Machine-learning estimates, not calculations

1. monoclinic HfO2, vacant Hf site beside Lu substituting for Hf: estimated HSE06 binding energy for E_F pinned at mid-gap -0.67 eV